{"compound": "NaNi3MnV3O16", "space_group": "P-4", "method": "ML-r2SCAN+rVV10", "predicted electronic band gap [eV]": 0.4}
{"compound": "amorphous Sc52Te48 oxide", "method": "ML-DFT-r2SCAN", "remark": "a learned potential made the glass", "DC dielectric constant": 18}